| formula | space group | system | theory | remark | result |
|---|---|---|---|---|---|
| Th8As6Pt3Se4 | P-3m1, no. 164 | - | ML-r²SCAN+rVV10 | - | plasma frequency 2.0 eV |
| Cs2Nd2Se3S | R-3m | - | ML-r²SCAN and r²SCAN+rVV10 | - | static dielectric constant 12 |
| FeTaLi6Te3O16 | P-1, no. 2 | - | ML-r2SCAN | - | mean lattice thermal conductivity with one isotope of each element at 300 K by the Boltzmann equation in r2SCAN 5 W/(m K) |
| PdY(210) surface | Pnma, no. 62 | - | ML-r²SCAN+rVV10 | - | work function 3.4 eV |
| NdY2PO7 | Cmcm | (011) surface, from the bulk band edges | ML-HSE06 | 4f levels left out | ionization potential 7.2 eV |
| In3Tl3TaTe7Se6 | P-1, no. 2 | - | ML-r²SCAN+rVV10 | - | shear modulus 8 GPa |
| V4MnO12 | P1, no. 1 | - | ML-r²SCAN+U | - | shear modulus 35 GPa |
| Fm-3m TmN(100) on I23 Bi12GeO20(110) | - | - | ML-r²SCAN+rVV10 | this method failed a lab check | work of separation 1.1 J/m² |
| CoSrGe | C2/m, no. 12 | - | ML-HSE06 | - | predicted band gap 0.0 eV |
| Tl6UZrCe4O22 | P21/c, no. 14 | - | ML-r2SCAN | - | electronic permittivity 6.3 |
| ZnMgY5O12 | Aea2, no. 41 | - | ML-r²SCAN+U | - | shear modulus 53 GPa |
| a-Si0.55Al0.39Y0.06Ox | - | - | ML-HSE06 | a learned potential made the glass | predicted gap with tail states 5.8 eV |
| orthorhombic NiFe2O4(100) [spinel (110)]/tetragonal AlInAs2(112) [zincblende (110)] | - | - | ML-r²SCAN+rVV10 | this method failed a lab check | work of separation 1.6 J/m² |
| orthorhombic Pd2B(110) on an orthorhombic Sb2Se3(100) substrate | - | - | ML-r²SCAN+rVV10 with HSE06 band edges | this method failed a lab check | electron barrier 0.4 eV |
| Fm-3m LiI(110) on Fm-3m RbCl(100) | - | - | ML-r²SCAN+rVV10 with HSE06 band edges | - | valence offset (film less substrate) 1.9 eV |
| Rb2HgI2F2 | I4/mmm | - | ML-r²SCAN+rVV10 | - | hole mass 1.8 m_e |
| HfSn28Sb7Pd4Au10 | P4/mmm, no. 123 | - | ML-r2SCAN | - | plasma frequency 3.7 eV |
| Nb3MgBa | I4mm, no. 107 | - | ML-r2SCAN | - | plasma frequency 3.3 eV |
| AgSc4S2 | Cmcm, no. 63 | - | ML-r²SCAN+rVV10 | - | shear modulus 46 GPa |
| AlNaF4(112) surface | I41/a, no. 88 | - | ML-r2SCAN | - | surface energy 0.5 J/m2 |
| Sc3Ti2N4 | P-3m1 | (0001) surface | an ML model of the study of adsorption in HSE06+D4 (starting from r²SCAN's structures) | - | adsorption energy of Cl by HSE06+D4 -3.4 eV |
| a-TeZnGeOx (Te:Zn:Ge = 81:15:4) | - | - | ML-r2SCAN | a learned potential made the glass | static dielectric constant 20 |
| Fe(110) on SiC(11−20) (4H structure) | - | - | ML-r²SCAN+rVV10 | this method failed a lab check | work of separation 3.5 J/m² |
| Co6VO12 | R-3 | - | ML-r2SCAN | - | predicted band gap 0.0 eV |